iron diselenide (101) contacted by gold(111); ML-r²SCAN+rVV10 with HSE06 band edges (remark: this method failed a lab check); n-type Schottky barrier: 1.10 eV
Rb5NdO4 in Pmmn; ML-r2SCAN; bulk modulus B: 26.7 GPa